A machine-learned model estimated all of the following values to approximate the stated functional; they are not calculations or measurements. Some random noise has been added.

Checked the ML-predicted HSE06 binding energy (separated minus paired, all defects neutral) for the first-neighbour pair formed by a vacancy left by a missing W atom and Ti occupying one W site in monolayer WS2 and got 0.5 eV.
At the ML-predicted HSE06 level, the neutral-pair binding energy for O at an interstitial site next to Zr at an interstitial site in rutile GeO2 is about 4.0 eV.
Here the neutral-state binding energy for the 1NN complex of one Ag atom in an interstitial position with interstitial Na in SiC (F-43m) is given by ML-predicted HSE06 as 2.6 eV.
Next is the Cu3Au(111)/VB(101) (CrB structure) junction incorporating 10.4 F atoms per square nanometre (remark: not checked against measurements), where ML-predicted r2SCAN puts the relaxed separation work at about 0.3 J/m2.
Applied to Ag(001) bonded to Ru-ended caesium chloride-type RuSi(111) with 9.4 atoms of H per square nanometre in between (remark: not checked against measurements), ML-predicted r2SCAN gives the relaxed work of adhesion as 1.94 J/m².
Within the ML-predicted HSE06 approximation, the pair binding energy (neutral charge states, negative if unbound) for monolayer WSe2 with the Re_W substitutional defect sitting right next to substitutional Si on the W site takes the value 1.0 eV.
Checked the ML-predicted r2SCAN relaxed separation work (lower of the values for leaving the impurity on the film or on the substrate) for an interface holding 3.1 C atoms per square nanometre between Ag(001) and ζ-Fe2N-type W2C(111) (remark: not checked against measurements) and got 1.7 J/m².
In the ML-predicted HSE06 description of Ga at a site normally held by Si in the first coordination shell of the Au_Si substitutional defect in Si (remark: all defects neutral), the pair binding energy is 0.5 eV.
In ML-predicted r2SCAN+rVV10, the work of separation associated with an interface holding a sheet density of 1.1e15 B atoms per cm² between Al(111) and AlN(10-10) (wurtzite structure) (remark: this method failed its lab check) is 2.7 J/m2.
The ML-predicted HSE06 functional places the pair stabilization energy (energy saved by combining two neutral defects into a neutral complex) for a complex of Li at a site normally held by Si and Ni substituting for Ge at nearest-neighbour separation in SiGe at about 0.8 eV.
Density functional theory with ML-predicted r2SCAN puts the interface segregation energy (referenced to the dopant inside the semiconductor, negative if the best interface site attracts it) for a single Be atom replacing Ge located at the Ge(111)/ScPd (relaxed from COD 1523179) boundary (remark: an idealized interface) at about -1.4 eV.
According to ML-predicted HSE06, the neutral complex binding energy for a complex of an adsorbed Au atom and the Fe adatom at nearest-neighbour separation in monolayer WS2 equals about 2.6 eV.
Our ML-predicted r2SCAN estimate of the relaxed work of separation (cost per unit area of detaching the film, with the impurity on the more favourable face) for Ce(111) bonded to TiSi2(111) (C54 structure) with 5.2e14 atoms/cm² of O in between (remark: not checked against measurements) is 2.1 J/m2.
With exchange and correlation described by ML-predicted HSE06, the pair binding energy (energy of the isolated neutral defects minus that of the neutral pair) for one Ni atom in an interstitial position immediately neighbouring the Te-on-As substitution in zinc-blende GaAs is 0.3 eV.
Our ML-predicted HSE06 estimate of the pair binding strength (energy by which the neutral pair lies below its separate neutral constituents) for a single O vacancy immediately neighbouring Ti substituting for Y in bixbyite Y2O3 is 0.08 eV.
